Machine-learning estimates, not calculations

WC (11-20) [P-6m2]/SrZnO<sub>2</sub> (100) [Pnma] junction
functional: surrogate r²SCAN+rVV10
remark: this method failed a lab check: work of separation
W<sub>sep</sub>: 1.4 J/m²

CsPbBr<sub>3</sub> (110) [Pm-3m]/RuIn<sub>3</sub> (101) [P4<sub>2</sub>/mnm] junction
functional: surrogate r²SCAN+rVV10
W<sub>sep</sub>: 0.7 J/m²